Formula, Symmetry, System, Functional, IP [eV]
Mn₂Pt₃S₈ (010), "Pbam, orthorhombic", from the bulk band edges, ML-DFT-r2SCAN, 5.8
ZnBiVO₅ (110), "C2/m, monoclinic", from the bulk band edges, ML-DFT-r2SCAN, 6.5
K2ZnS2, Ibam, "(101) surface, from the bulk band edges", ML-DFT-HSE06, 5.1
Ga(ClO₃)₃ (112̄0), "P6₃, hexagonal", from the bulk band edges, ML-DFT-HSE06, 10.0
Gd₂SnO₄ (100), "Cmce, orthorhombic", from the bulk band edges, ML-DFT-r2SCAN, 4.8
K₂MgSn (112̄0), "P6₃/mmc, hexagonal", from the bulk band edges, ML-DFT-HSE06, 2.7
minyulite (KAl₂(PO₄)₂F·4H₂O), -, "(010) surface, from the bulk band edges", ML-DFT-HSE06, 7.5
CsMnCl3·2H2O, P-1, "(001) surface, from the bulk band edges", ML-DFT-HSE06, 6.3
Zr₂NbO₂N₃ (100), "Cmc2₁, orthorhombic", from the bulk band edges, ML-DFT-HSE06, 6.0
Al₂WO₆ (101), "P4₂/mnm, tetragonal", from the bulk band edges, ML-DFT-HSE06, 7.6
LaRhF6, R-3, "(10-11) surface, from the bulk band edges", ML-DFT-HSE06, 7.6
monoclinic LaVO₄ (101̄), -, from the bulk band edges, ML-DFT-HSE06, 8.5
KPbPaS₄ (011), "Imma, orthorhombic", from the bulk band edges, ML-DFT-HSE06, 4.8
Ba₂SnB₆O₁₂ (112̄0), "R3̄, rhombohedral", from the bulk band edges, ML-r²SCAN+U, 5.4
MgSiAs₂ (101), "I4̄2d, tetragonal", from the bulk band edges, ML-DFT-r2SCAN, 4.7
NaAgAt₄ (112), "I4/mcm, tetragonal", from the bulk band edges, ML-DFT-r2SCAN, 5.7